# Properties predicted by machine learning for materials that may not exist (not calculations)

With ML-r2SCAN+rVV10, we obtain for amorphous In$_{18}$Nb$_{14.5}$Zn$_{2.1}$O$_{65.4}$ (remark: a learned potential made the glass) an energy of formation from the elements of -2.3 eV atom⁻¹.
Calculations on Sn2Al2O7 (Fd-3m) with ML-GW (G₀W₀@r2SCAN) yield a predicted electronic band gap of 4.4 eV.
With ML-r2SCAN with HSE06 band edges, we obtain for the Si(100)/V$_3$Pt interface, with interfacial Pd (remark: this method failed a lab check) a Schottky barrier Φ$_n$ of 0.6 eV.
With ML-r2SCAN, we obtain for the (10-13) surface of W3TaB8 (P6/mmm) a surface energy per unit area of 2.1 J/m^2.
Calculations on amorphous Si55B40Sr5 oxide with ML-r2SCAN (remark: a learned potential made the glass) yield a static dielectric constant of 4.2.
Calculations on F on O's site in BaW2TeO9 (P21) with ML-r2SCAN with HSE06 band edges (remark: further charges may be stable) yield a (+1/0) defect level above the top of the valence band of 3.6 eV.
With ML-r2SCAN+rVV10, we obtain for an IrP$_3$(110)/Sr$_3$GeO(010) stack (remark: this method failed a lab check) a W$_{sep}$ of 1.8 J/m^2.
With ML-r2SCAN+rVV10 with HSE06 band edges, we obtain for the Ag(111)/PbI$_2$ monolayer junction (remark: this method failed a lab check) a Schottky barrier Φ$_n$ of -0.3 eV.
With ML-r2SCAN, we obtain for Mg$_3$Pd$_2$Au$_2$ (No. 12) a plasma frequency ω$_p$ of 6.5 eV.
With ML-r2SCAN, we obtain for amorphous SiO$_2$/HfO$_2$ with a mixed-oxide dipole layer (75% V, 25% B) (remark: a learned potential made the glass; this method failed a lab check; the HfO2 is largely crystalline) a change in threshold voltage of -0.21 V.
With ML-r2SCAN, we obtain for a neutral Ag vacancy in Sc2AgCu3 (P63/mmc) (Ag-rich) a defect formation enthalpy ΔH$_f$ of 1.3 eV.
Calculations on Cmc21 Bi2SiO5(100) on Pnnm InS(010) with ML-r2SCAN+rVV10 with HSE06 band edges yield a VBO (Bi$_2$SiO$_5$ relative to InS) of -2.0 eV.